* Pd2AuLa (space group P4/mmm): ML-r2SCAN formation energy -0.79 eV/atom
* GaLa3 (221) (space group Pm-3m, cubic): ML-r2SCAN work function Φ 2.82 eV
* GaAs/ZnxMg1−xSe (x = 0.9375) heterojunction on a (110) GaAs substrate: ML-HSE06+SOC (remark: this method failed a lab check) valence band offset ΔE_v (positive if lower in Zn0.9375Mg0.0625Se) 1.01 eV
* Na2BiO2 (space group I4/mmm, tetragonal): ML-r²SCAN+rVV10 rigidity modulus 23.1 GPa
* Ni6SrP2 (100) (space group Cmmm, orthorhombic): ML-RPBE RPBE ΔE_ads(*O) -0.76 eV
* Lu0.7Y0.3O1.5/InGaSb2 interface: ML-r²SCAN with hybrid band edges (remark: a learned potential made the glass; this method failed a lab check) CBO (barrier for electrons) 2.76 eV
* monolayer WS2 supported on Sb (01-12): ML-r²SCAN+rVV10 with HSE06 band edges (remark: this method failed a lab check) electron injection barrier 0.52 eV
* amorphous Al54Nb32Si14 oxide: ML-r²SCAN+rVV10 (remark: a learned potential made the glass) formation energy per atom (E_form) -3.03 eV/atom